Approximate values from a learned model for materials that may not exist:

Task: estimate the ML model of the study of adsorption in HSE06+D4 (starting from r2SCAN+rVV10's structures) result for the Na4Pa2Ag4Te7O(310) surface (space group C2/m, no. 12).
Answer: adsorption energy of S by HSE06+D4 -1.00 eV

Task: estimate the ML-RPBE result for the Pt5Zn2Bi(100) surface (space group I4/mmm, no. 139).
Answer: adsorption energy of H by RPBE -0.35 eV

Task: estimate the ML-RPBE result for the (01-18) surface of Zr3TaN4 (space group R-3m).
Answer: adsorption energy of H by RPBE -0.43 eV

Q: What does ML-RPBE give for the (110) surface of In8As7N (space group F-43m)?
A: The adsorption energy of N by RPBE is 1.33 eV.

Q: What does ML-RPBE give for the UTa3C4(041) surface (space group Cmmm, no. 65)?
A: The adsorption energy of N by RPBE is -0.77 eV.

Q: What does ML-RPBE give for the Pd5N8(100) surface (space group F-43m, no. 216)?
A: The adsorption energy of CH3 by RPBE is 0.60 eV.

Q: What does ML-RPBE give for the Fe5Pd3(113) surface (space group P4/mmm, no. 123)?
A: The adsorption energy of N by RPBE is -0.52 eV.

Task: estimate the ML-RPBE result for the Y2MnGe(102) surface (space group Amm2, no. 38).
Answer: adsorption energy of S by RPBE -3.15 eV

Task: estimate the ML-r2SCAN meta-GGA result for the Fe2GaC(0001) surface (space group P63/mmc, no. 194).
Answer: adsorption energy of F by r2SCAN -1.41 eV

Task: estimate the ML-RPBE result for the (130) surface of V3FeGa2 (space group Cmmm).
Answer: adsorption energy of H by RPBE -0.81 eV

Q: What does ML-RPBE give for the MoFe4(001) surface (space group Fmmm, no. 69)?
A: The adsorption energy of H by RPBE is -0.58 eV.

Q: What does ML-RPBE give for the Zr11Ti10Sn3Sb21(101) surface (space group I4/mmm, no. 139)?
A: The adsorption energy of N by RPBE is -1.46 eV.